Surrogate-model predictions

| crystal | system | method | migration barrier [eV] |
|---|---|---|---|
| 4H-silicon carbide | diffusion of the Ru_Si-V_Si complex, 2+ charge state | ML-estimated r²SCAN | 5.44 |